Machine-learning estimates for real and hypothetical materials:

With ML-r2SCAN with HSE06 band edges, we obtain for Se substituting for As in CaGa2As2 (No. 166) (in the growth that favours it most) (remark: further charges may be stable) a formation energy at the VBM for charge state +1 of 1.82 eV.
With ML-r2SCAN+rVV10 with HSE06 band edges, we obtain for Li on Zn's site in MgZnSe2 (R3m) (in the growth that favours it most) (remark: further charges may be stable) a formation energy at the VBM for charge state +1 of 1.20 eV.
Calculations on P substituting for In in InAs (No. 216) (in the growth that favours it most) with ML-r2SCAN+rVV10 with HSE06 band edges (remark: further charges may be stable) yield a formation energy at the VBM for charge state +1 of 1.13 eV.
With ML-r2SCAN with HSE06 band edges, we obtain for an interstitial H atom in CdMgSe2 (No. 33) (in the growth that favours it most) (remark: further charges may be stable) a formation energy at the VBM for charge state +1 of 0.37 eV.
Calculations on Mn substituting for Ni in spinel NiIn2O4 (in the growth that favours it most) with ML-r2SCAN with HSE06 band edges (remark: further charges may be stable) yield a formation energy at the VBM for charge state +1 of -1.64 eV.
With ML-r2SCAN with HSE06 band edges, we obtain for Lu vacancy in SrLuYO4 (P-6) (in the growth that favours it most) (remark: further charges may be stable) a formation energy at the VBM for charge state +1 of 4.15 eV.
With ML-r2SCAN with HSE06 band edges, we obtain for Te substituting for As in ZnGa4As4S (No. 160) (in the growth that favours it most) (remark: further charges may be stable) a formation energy at the VBM for charge state +1 of -0.28 eV.
Calculations on a vacant Rh site in Rh4Hf3O12 (No. 2) (in the growth that favours it most) with ML-r2SCAN with HSE06 band edges (remark: further charges may be stable) yield a formation energy at the VBM for charge state +1 of 1.89 eV.
With ML-r2SCAN+rVV10 with HSE06 band edges, we obtain for F substituting for Se in Sb2Se3 (No. 62) (in the growth that favours it most) (remark: further charges may be stable) a formation energy at the VBM for charge state +1 of -0.29 eV.
Calculations on an interstitial H atom in titanite-type CaAlTaO5 (in the growth that favours it most) with ML-r2SCAN with HSE06 band edges (remark: further charges may be stable) yield a formation energy at the VBM for charge state +1 of -2.39 eV.
Calculations on Cl substituting for O in Sn5Nb8O22 (No. 176) (in the growth that favours it most) with ML-r2SCAN with HSE06 band edges (remark: further charges may be stable) yield a formation energy at the VBM for charge state +1 of 0.50 eV.
Calculations on F substituting for Se in La2O2Se (No. 164) (in the growth that favours it most) with ML-r2SCAN with HSE06 band edges (remark: further charges may be stable) yield a formation energy at the VBM for charge state +1 of -2.31 eV.
With ML-r2SCAN+rVV10 with HSE06 band edges, we obtain for P substituting for Si in CaAg2SiSe4 (No. 23) (in the growth that favours it most) (remark: further charges may be stable) a formation energy at the VBM for charge state +1 of 1.17 eV.
Calculations on interstitial H in SrMgSbF (P4/nmm) (in the growth that favours it most) with ML-r2SCAN with HSE06 band edges (remark: further charges may be stable) yield a formation energy at the VBM for charge state +1 of 1.11 eV.
Calculations on an interstitial H atom in Nb12MoO33 (No. 1) (in the growth that favours it most) with ML-r2SCAN with HSE06 band edges (remark: further charges may be stable) yield a formation energy at the VBM for charge state +1 of -2.33 eV.
With ML-r2SCAN with HSE06 band edges, we obtain for a Mo antisite on the Y site in Y2MoO6 (No. 142) (in the growth that favours it most) (remark: further charges may be stable) a formation energy at the VBM for charge state +1 of -1.34 eV.